Calculated results with some random noise added

monoclinic HfO2, single Y atom replacing Hf directly beside Cu at an interstitial site by approximate HSE06 -> binding energy evaluated at mid-gap 0.49 eV
wurtzite GaN (P63mc), interstitial Ga beside Zn on the Ga site by approximate HSE06 (remark: Zn_Ga–Ga_i(0) has rearranged away from the named sites) -> binding energy, neutral complex from neutral partners 4.08 eV